Approximate values from a learned model for real and hypothetical materials (not first-principles results).

When NbTi7N8 (110) (Fm-3m) is calculated with ML-r²SCAN, the work function is 3.24 eV. When the NbSe2–monolayer Sb2Te3 interface is calculated with ML-r²SCAN+rVV10, the unrelaxed work of separation is 0.31 J/m².